{"formula": "amorphous 50.8B2O3·41.3SiO2·7.9P2O5", "xc": "ML-r²SCAN+rVV10", "remark": "a learned potential made the glass", "material density [g cm⁻³]": 2.05}
{"formula": "Co53Fe25Zr7B15 glass", "xc": "ML-r2SCAN", "remark": "a learned potential made the glass", "material density [g cm⁻³]": 7.97}
{"formula": "amorphous 36.1La2O3·38.1HfO2·15SiO2·10.9PbO", "xc": "ML-r²SCAN+rVV10", "remark": "a learned potential made the glass", "material density [g cm⁻³]": 6.98}
{"formula": "amorphous Zr33As39Se28", "xc": "ML-r²SCAN+rVV10", "remark": "a learned potential made the glass", "material density [g cm⁻³]": 5.50}